Estimated by a model fitted to DFT

I4/m Ti5Te4(110) on Pnma Sr3GeO(010) was studied in surrogate r2SCAN+rVV10 (remark: this method failed a lab check: work of separation), where its work of separation (WoS) equals 1.07 J m-2.
a cubic PdCu3 (110)/orthorhombic InGaN2 (010) [wurtzite (10-10)] junction was studied in surrogate r2SCAN+rVV10 (remark: this method failed a lab check: work of separation), where its work of separation (WoS) equals 2.34 J m-2.
Within surrogate r2SCAN+rVV10, Pm-3m YAg(111) on R-3m PdCoO2(01-12) is found to have a work of separation (WoS) of 3.01 J m-2.
Within surrogate r2SCAN+rVV10, P63/mmc ZrNi3(10-10) on Pnma BaCO3(100) (remark: this method failed a lab check: work of separation) is found to have a work of separation (WoS) of 0.99 J m-2.